Predictions of a model fitted to DFT for materials that may not exist

## zirconium chromium indium sulfide Zr<sub>2</sub>CrIn<sub>2</sub>S<sub>5</sub> (space group Pmm2)
ML-HSE06 results
estimated energy band gap: 0.00 eV

## Dy<sub>2</sub>Zn(MoO<sub>4</sub>)<sub>2</sub>(TeO<sub>3</sub>)<sub>2</sub> (space group P-1)
ML-GW (G₀W₀@r2SCAN) results
remark: 4f levels left out
estimated energy band gap: 5.08 eV

## gadolinium yttrium bismuth oxide Gd<sub>7</sub>YBi<sub>8</sub>O<sub>24</sub> (space group Cm)
ML-HSE06 results
estimated energy band gap: 3.45 eV

## LaTiSbO<sub>6</sub> (space group C222<sub>1</sub>)
ML-HSE06 results
estimated energy band gap: 4.46 eV

## Ca<sub>2</sub>MnO<sub>3</sub>(AsO<sub>4</sub>) (space group P-1)
ML-HSE06 results
estimated energy band gap: 3.14 eV

## S<sub>34</sub>H<sub>28</sub>N<sub>4</sub> (space group P-1)
ML-HSE06 results
estimated energy band gap: 3.45 eV

## Ca3Ni6As6Pd8 (space group C2/m)
ML-HSE06 with spin-orbit coupling results
estimated energy band gap: 0.00 eV

## yttrium cobalt fluoride YCoF<sub>5</sub> (space group C2/c)
ML-HSE06 results
estimated energy band gap: 5.10 eV

## ordered Mg<sub>0.2</sub>Hg<sub>0.4</sub>Cd<sub>0.4</sub>Te (space group Cm)
ML-HSE06+D3 results
estimated energy band gap: 1.14 eV

## calcium thulium oxide Ca<sub>3</sub>Tm<sub>4</sub>O<sub>9</sub> (space group C2/m)
ML-HSE06 results
remark: 4f levels left out
estimated energy band gap: 5.19 eV

## ordered MgSe<sub>0.6</sub>S<sub>0.4</sub> (space group I4/mmm)
ML-HSE06 results
estimated energy band gap: 2.99 eV

## ordered Zn<sub>0.5</sub>Mg<sub>0.5</sub>Te (space group C2/c)
an ML model of an optimally tuned hybrid with spin-orbit coupling results
estimated energy band gap: 2.65 eV

## K16PdTi15S40 (space group P1)
ML-HSE06 results
estimated energy band gap: 1.38 eV

## SrAl2As2 (space group P63/mmc)
ML-HSE06 results
estimated energy band gap: 0.63 eV

## CsTiBe<sub>2</sub>Ag<sub>3</sub>I<sub>6</sub>F<sub>6</sub> (space group P1)
ML-HSE06 results
estimated energy band gap: 2.14 eV

## lanthanum europium osmium bromide La<sub>6</sub>EuOsBr<sub>12</sub> (space group P-1)
ML-HSE06 results
estimated energy band gap: 0.73 eV

## NaLuZnWO6 (space group P-1)
ML-DD-r2SCANH with spin-orbit coupling results
estimated energy band gap: 5.54 eV

## Cs<sub>2</sub>KTlTe<sub>2</sub>O<sub>8</sub> (space group P3)
ML-DD-r2SCANH with spin-orbit coupling results
estimated energy band gap: 5.27 eV

## rubidium chromium osmium oxide RbCrOsO<sub>6</sub> (space group P312)
ML-HSE06 results
estimated energy band gap: 1.46 eV

## AgSc<sub>2</sub>O<sub>2</sub>(PO<sub>4</sub>) (space group P2<sub>1</sub>2<sub>1</sub>2<sub>1</sub>)
ML-HSE06 results
estimated energy band gap: 4.48 eV

## NaIn2VF6 (space group R-3m)
ML-HSE06 results
estimated energy band gap: 3.23 eV

## strontium bismuth bromide Sr<sub>2</sub>BiBr (space group I4<sub>1</sub>/amd)
ML-HSE06 results
estimated energy band gap: 1.29 eV

## cesium lanthanum cobalt sulfide CsLaCoS<sub>3</sub> (space group Cmcm)
ML-HSE06 results
estimated energy band gap: 2.60 eV

## Tc2O3F3 (space group Cmm2)
ML-HSE06 results
estimated energy band gap: 0.28 eV